Estimates, from a fitted model

For each compound: ML-estimated T_m [K]; ML-estimated isotropic shear modulus [gigapascals]; ML-estimated bulk modulus K [GPa]; ML-estimated Debye temperature [K]; ML-estimated volume per atom [Å³/atom]
Ti2Ge3 1511, 80, 128, 450, 16.04
ScCoC2 1900, 100, 188, 610, 10.40
Lu2TeO2 (P-3m1) 2244, 47, 96, 270, 18.17
LiBr0.35Cl0.65 822, 19, 31.9, 340, 18.57
CoMo3W 2024, 110, 284, 390, 14.75
CrNi 1718, 110, 190, 520, 11.46
F 78.0, 3.5, 4.01, 160, 15.15
LiSeSiN (Pnma) 1259, 37, 63, 410, 15.69
NdK3H6 966, 15, 22.8, 320, 18.08
CrCu(GeS3)2 1134, 26, 45.9, 300, 19.70
TbBiO3 1698, 44, 91, 290, 15.25
YAu3 1560, 32, 112, 190, 19.31
Rb2LaCl5 950, 10, 20.1, 190, 31.2
Co4I6Cl3 656, 7.6, 14.6, 130, 29.6
Pd17O2 1578, 52, 193, 280, 14.14
RbCaBr3 (Pm-3m) 1003, 10, 18.9, 170, 35.2
TbLi 945, 13, 28.0, 190, 26.8
Tl2SnBr6 702, 9, 17.3, 120, 31.9
CdSb2 723, 16, 34.4, 170, 31.0
PbBr4 394, 4.9, 11.3, 100, 36.1
GaGe (Pm-3m) 414, 22, 55, 240, 20.2
KTa0.8Nb0.2O3 1888, 100, 162, 480, 13.03
CsCu2F3 716, 9, 20.7, 170, 19.16
As2Rh3SeS 1263, 55, 126, 290, 16.58